Estimates from a network trained on simulations for known or invented materials (not simulated directly)

When TcZr on amorphous Al2O3 is calculated with ML-r2SCAN (remark: a learned potential made the glass; this method failed a lab check), the WF_eff is 3.74 eV.
We ran ML-r2SCAN+rVV10 on melt-quenched amorphous barium silicon hafnium oxide (Si/(Ba+Si+Hf) = 0.26, Hf/(Ba+Si+Hf) = 0.12) (remark: a learned potential made the glass) and found that its modulus of elasticity is 51.5 GPa.